Source of all values: a machine-learned model estimating the named method's output, not calculations or measurements. Some random noise has been added.

Next is Fe at an interstitial site paired with an extra W atom between lattice sites at nearest-neighbour distance in hafnon, HfSiO4 (remark: all defects neutral), where ML-HSE06 puts the pairwise binding energy at 0.8 eV.
Based on ML-HSE06, the pair binding energy (energy of the isolated neutral defects minus that of the neutral pair) for substitutional S on the Si site next to the Cu_i defect in SiGe is estimated at 1.0 eV.
Estimated pair binding strength (energy by which the neutral pair lies below its separate neutral constituents) for a single Sr atom replacing Al and Ag substituting for La on neighbouring sites in LaAlO3 (R-3c) (ML-HSE06): 0.02 eV.
The predicted pair dissociation energy (energy needed to split the neutral pair into isolated neutral defects) for Al2O3 (R-3c) containing Na at an interstitial site and the Cr_i defect as nearest neighbours, using ML-HSE06, is about 0.2 eV.
According to ML-HSE06, the pair binding energy (neutral charge states, negative if unbound) for a single N atom replacing Ge adjacent to a single In atom replacing Ge in SiGe equals 1.7 eV.
For As at a site normally held by Si at the interface between CaAl2 and Si(111) (remark: an idealized interface), we find the ML-r2SCAN solute segregation energy (energy with the dopant at its preferred interface site less that with it in the semiconductor) to be -0.9 eV.
Checked the ML-HSE06 total association energy (energy released when the vacancy and all dopants come together, all species neutral) for a vacancy whose nearest neighbours include two B and two Ga in silicon and got about 4.1 eV.
Note that the ML-HSE06 pair binding energy (energy of the isolated neutral defects minus that of the neutral pair) for a pair of adjacent defects in monolayer MoSe2 comprising an added Ti atom on top of the layer and an added Nb atom on top of the layer is 2.9 eV.
The ML-HSE06 neutral-state binding energy for a single Pt interstitial paired with Zn substituting for Ge at nearest-neighbour distance in SiGe, ordered as zinc blende (the real alloy is random) is 1.9 eV.
For reference, the ML-r2SCAN segregation energy per dopant atom for As on the Ge sublattice at the Ni2P (relaxed from COD 1537576)/Ge(001) interface (remark: an idealized interface) is -1.1 eV.
The segregation energy (best interface site versus semiconductor bulk, negative values favour pile-up) that ML-r2SCAN assigns to the Nb interstitial at the ErBi (relaxed from COD 1539423)/Si(111) interface (remark: an idealized interface) is about -1.60 eV.
The ML-HSE06 result for the neutral-pair binding energy of one Ti atom in place of a host C atom directly beside an extra F atom between lattice sites in C is 3.7 eV.
